Estimates, from a fitted model

Columns: ML-estimated hardness H [GPa]; ML-estimated coefficient of thermal conductivity [W/(m K)]; ML-estimated melting point [K]; ML-estimated bulk modulus B [GPa]; ML-estimated highest zone-centre phonon frequency [cm⁻¹]
Sb2.4As0.6Se4: 0.80 0.73 799 31.1 241
FeNb2N (P63/mmc): 11 16.5 1943 236 588
Bi6CuSe10: 1.2 0.71 957 42.4 185
PbCu3Tl4: 1.3 28.6 650 52 146
Ru0.89Os0.08Ir0.006Re0.024As2: 10 10.3 1521 159 325
ZrScSe2Sb2: 3.2 6.3 1591 67 249
B0.35Si0.75Pb: 2.6 11.9 758 59 667
K3Sb2I9: 0.46 0.337 772 12.6 174
Li8PSn2: 2.7 10.5 1081 30.9 420
PtCoFeVCr: 4.0 12.0 1526 197 287
Si2Ga2Cd: 3.8 15.3 801 67 321
TaNbReW: 6.3 77 2874 267 243
SnInAgSe4: 1.8 0.86 997 29.5 233
ScAl2.9O0.1: 1.9 66 1651 91 357
Al0.6Cu0.027Ni0.962Ir0.012Pt2.399: 3.9 30.6 1633 240 284
TeN2 (Fm-3m): 3.0 8.6 592 28.2 1372
Mn2PrI2 (I4/mmm): 1.6 2.24 1217 31.8 217
BaNi4S8: 4.2 2.48 1300 56 413
Hf0.8Ta0.2B2: 20 81 3446 264 845
ZnCd2Se3: 1.1 3.28 1447 56 215
Nd2N: 3.2 11.0 1820 72 327
Co2SmSi2: 9 33.0 1959 130 417
CuY3SiO7: 11 2.23 1974 140 923
Co6Hf2B (Fm-3m): 11 14.1 1842 216 485
PtMn2B2: 10 15.0 1634 189 690
S0.97Te0.03Ni: 2.0 10.6 1380 111 352
ReFe4Ge3 (P63/mcm): 6.8 5.5 1400 173 312
Cu0.03As1.9206Na0.0194Te2.94: 1.4 1.00 649 32.4 199
Ti0.76Sc0.24N: 23 42.9 2990 277 619
Ni(InO2)2: 8 7.1 2030 178 657
Li0.94Pd0.06: 0.24 56 495 15.8 368
BiAlS: 1.2 4.80 1041 29.0 444